Surrogate-model predictions

fluorite CaF2, Ge on Ca's site next to Hf on Ca's site by ML-estimated HSE06 => binding energy (positive if they attract) (Ge_Ca(-2) + Hf_Ca(-1) → Ge_Ca–Hf_Ca(-3)) 1.02 eV
zinc-blende CdTe (F-43m), complex of substitutional Al on the Cd site and substitutional Y on the Cd site at nearest-neighbour separation by estimated HSE06 => pair binding energy (Al_Cd(+1) + Y_Cd(+1) → Al_Cd–Y_Cd(+2)) -0.22 eV
HfZrO4 (Pc), 1NN complex of the Hf monovacancy with Mg occupying one Hf site, an ordered alloy by ML-predicted HSE06 (remark: shallow levels aren't counted) => ε(-1/-2) referenced to the valence band edge 1.54 eV
anatase TiO2 (I41/amd), fluorine substituting for oxygen paired with an extra, interstitial oxygen atom by ML-estimated HSE06 => charge-neutral pair binding energy 0.9 eV
ZB GaAs, Ta on Ga's site next to interstitial Li by estimated HSE06 => binding energy (positive if they attract) (Ta_Ga(+1) + Li_i(+1) → Ta_Ga–Li_i(+2)) -0.22 eV
cubic Sc2O3, Sr replacing a Sc atom next to a Be atom at an interstitial site by ML-estimated HSE06 => binding energy (attraction positive) for Sr_Sc(0) + Be_i(+2) → Sr_Sc–Be_i(+2) 0.25 eV
β-Si3N4, nearest-neighbor pair of a tin atom occupying a silicon site and substitutional aluminum on the silicon sublattice by ML-HSE06 => binding energy of the pair in charge state 0 0 eV
monoclinic ZrO2 (P21/c), single Zr vacancy and Na substituting for Zr on neighbouring sites by surrogate HSE06 => complex binding energy, Na_Zr(-3) + v_Zr(0) → Na_Zr–v_Zr(-3) 0.92 eV
GaP (F-43m), Hf(i) [+1], zinc-blende by ML-predicted HSE06 => migration barrier 1.83 eV
hexagonal BN, La on B's site next to a vacancy of N by ML-HSE06 => binding energy for La_B(+1) + v_N(+1) → La_B–v_N(+2) 3.09 eV
polar orthorhombic HfO2, N_O-N_O pair by ML-predicted HSE06 => binding energy at E_F = mid-gap -0.22 eV
silicon, complex of Ag in place of one Si atom and substitutional Se on the Si sublattice by ML-predicted HSE06 (remark: shallow levels aren't counted) => +1/0 charge-state transition energy above the VBM 0.42 eV
α-Al2O3, Cd occupying one Al site immediately neighbouring one C atom in place of a host Al atom by estimated HSE06 (remark: shallow levels aren't counted) => transition level above valence band (+3/+2) 0.13 eV
SiGe, ordered as zinc blende (the real alloy is random), Fe occupying one Ge site and Na substituting for Si on neighbouring sites by ML-HSE06 (remark: shallow levels aren't counted) => transition level above valence band (-1/-2) 0.76 eV
bixbyite In2O3 (Ia-3), Be_In substitution paired with interstitial Cr by estimated HSE06 (remark: shallow levels aren't counted) => transition level above valence band (+3/+2) 0.38 eV
molybdenite (MoS2) (P63/mmc), chlorine in place of one sulfur atom next to a C_i interstitial by ML-estimated HSE06 => binding energy (attraction positive) for Cl_S(+1) + C_i(0) → Cl_S–C_i(+1) 0.56 eV
wurtzite GaN (P63mc), complex of In replacing a Ga atom and Ta on the Ga site by ML-estimated HSE06 (remark: shallow levels aren't counted) => thermodynamic +2/+1 level above the valence band 2.5 eV
hafnon (HfSiO4), Si_Hf-Zn_Hf complex by ML-predicted HSE06 => binding energy of the pair in charge state -1 0.66 eV
wurtzite AlN, extra Li atom between lattice sites adjacent to Sc at a site normally held by Al by ML-HSE06 => binding energy of the neutral pair 0.4 eV
tetragonal SnO, vacancy on the Sn sublattice in the first coordination shell of the Si_O substitutional defect by surrogate HSE06 => pair binding energy at total charge +4 4.57 eV
argutite (GeO2), Be atom occupying a Ge site paired with La on the Ge site by estimated HSE06 (remark: shallow levels aren't counted) => distance of the -1/-2 level below the conduction band 1.81 eV
InGaZnO4 (P2/m), interstitial Ar diffusion, ordered crystalline, charge 0 by estimated r2SCAN => migration barrier 0.91 eV
alpha-quartz SiO2 (P3221), interstitial Si atom and the Ca-on-Si substitution on neighbouring sites by ML-estimated HSE06 => binding energy for Ca_Si(-2) + Si_i(+1) → Ca_Si–Si_i(-1) 3.59 eV
wurtzite ZnO, Re in place of one Zn atom paired with S replacing an O atom by estimated HSE06 => fixed-charge binding energy (q = +1) 0.03 eV